Estimated by a model fitted to DFT

crystal, symmetry, case, theory, remark, result
HfZrO4, -, "Te interstitial with charge +2, ordered ferroelectric", ML-r2SCAN, -, migration enthalpy 1.42 eV
Pt, Fm-3m, "vacancy-mediated Re diffusion, fcc, on Pt's site, paired with a vacancy of Pt", surrogate r2SCAN, -, migration enthalpy 1.74 eV
hcp Co, -, F_Co–V_Co pair, estimated r2SCAN, -, migration barrier 0.77 eV
bixbyite Y2O3, -, complex of Ge replacing an Y atom and La on the Y site, ML-HSE06, -, energy released by the reaction Ge_Y(-2) + La_Y(0) → Ge_Y–La_Y(-2) 0.2 eV
GaAs, F-43m, "interstitial zirconium diffusion, zinc-blende, charge +4", estimated r2SCAN, -, hopping barrier for long-range diffusion 2.16 eV
cassiterite (SnO2), -, nearest-neighbor pair of a S_O substitution and C substituting for O, estimated HSE06, -, stabilization energy of the pair in C_O(0) + S_O(0) → C_O–S_O(0) 1.26 eV
Ti, -, "Ti-site I with an adjacent Ti vacancy, hcp", ML-estimated r2SCAN, -, rate-limiting migration barrier 0.86 eV
4H-SiC, P63mc, Ta_Si substitutional defect with the Cl_i defect as its nearest neighbour, surrogate HSE06, -, binding energy evaluated at the valence band's top 0.33 eV
silicon, -, Bi_Si-Co_i complex, ML-HSE06, -, binding energy of the neutral pair 0.24 eV
argutite (GeO2), -, Ba-on-Ge substitution immediately neighbouring Mg occupying one Ge site, ML-estimated HSE06, -, pair binding energy at total charge +2 2.2 eV
ZrSiO4, I41/amd, "Y atom at an interstitial site in the +1 charge state, zircon-type", estimated r2SCAN, -, rate-limiting migration barrier 0.31 eV
monoclinic ZrO2, -, substitutional Al on the Zr site as a nearest neighbour of one Re atom in place of a host Zr atom, ML-HSE06, shallow levels aren't counted, ε(+3/+2) referenced to the valence band edge 0.33 eV
α-Al2O3, -, nearest-neighbour configuration of Be occupying one Al site and Li occupying one Al site, estimated HSE06, -, binding energy (positive if they attract) (Fermi level at the conduction band's bottom) -0.94 eV
wurtzite ZnO, -, Sn_Zn-Li_i complex, estimated HSE06, shallow levels aren't counted, energy of the +3/+1 transition below the conduction band bottom 0.61 eV
litharge-type SnO, -, Cd_Sn-P_O pair, ML-HSE06, -, binding energy (positive if they attract) (Fermi level at the valence band's top) 0.75 eV
rhombohedral LaAlO3, -, vacancy left by a missing La atom paired with the Be-on-La substitution at nearest-neighbour distance, ML-predicted HSE06, shallow levels aren't counted, location of ε(-2/-4) above the valence band edge 1.28 eV
diamond (C), -, vacancy left by a missing C atom next to one Ti atom in place of a host C atom, ML-HSE06, shallow levels aren't counted, (0/-1) level measured from the valence band maximum 2.09 eV
orthorhombic Si2N2O, -, interstitial Cu directly beside a single O atom replacing N, ML-predicted HSE06, -, binding energy of the complex formed via O_N(-1) + Cu_i(+1) → O_N–Cu_i(0) 2.7 eV
zinc-blende AlAs, F-43m, complex of Sn at an Al site and Ta at an Al site, ML-HSE06, shallow levels aren't counted, energy of the +2/+1 transition below the conduction band bottom 1.08 eV
zinc-blende GaSb, -, Si substituting for Ga paired with the N-on-Sb substitution at nearest-neighbour distance, ML-predicted HSE06, -, "complex binding energy, N_Sb(0) + Si_Ga(+1) + 2 e⁻ → N_Sb–Si_Ga(-1) 0.3 eV"
zinc-blende InP, -, interstitial N immediately neighbouring the S_P substitutional defect, estimated HSE06, -, reaction energy gain for S_P(+1) + N_i(-1) → S_P–N_i(0) 0.68 eV
β-Ga2O3, -, O_i defect as a nearest neighbour of a single Cu atom replacing Ga, ML-HSE06, -, charge-conserving binding energy for Cu_Ga(0) + O_i(0) → Cu_Ga–O_i(0) 1.04 eV
h-BN, P63/mmc, K_i interstitial beside an O atom occupying a N site, estimated HSE06, shallow levels aren't counted, (+2/+1) level measured from the valence band maximum 2.67 eV
WS2, -, "+2 state of Be in interstitial configuration, bulk 2H", ML-estimated r2SCAN, -, migration barrier 0.59 eV
bixbyite Sc2O3, -, Ge(i)(0), ML-estimated HSE06, -, long-range migration barrier 1.07 eV
monoclinic HfO2, -, C-on-Hf substitution with one Cu atom in place of a host Hf atom as its nearest neighbour, ML-HSE06, shallow levels aren't counted, ε(-1/-2) measured down from the conduction band edge 3.59 eV
Y3Al5O12, Ia-3d, "interstitially diffusing Fe [+1], garnet", surrogate r2SCAN, -, hopping barrier for long-range diffusion 0.52 eV
Cu2O, Pn-3m, substitutional Sn on the Cu site and F at an interstitial site side by side, ML-HSE06, -, binding energy (positive if they attract) (Fermi level at the conduction band's bottom) 0.26 eV
CuAu-I ordered InGaAs2, -, "single Mo atom replacing Ga directly beside a single F atom replacing As, an ordered alloy", ML-HSE06, shallow levels aren't counted, thermodynamic +2/+1 level above the valence band 0.22 eV
α-quartz SiO2, -, Sr_Si substitution beside As substituting for Si, surrogate HSE06, shallow levels aren't counted, transition level above valence band (+1/0) 1.67 eV
rutile (TiO2), -, Zr replacing a Ti atom paired with the O vacancy, ML-predicted HSE06, -, equilibrium binding energy at mid-gap -0.15 eV
CdTe, F-43m, "migration of interstitial Ta, zinc-blende, charge +4", estimated r2SCAN, -, migration energy 1.47 eV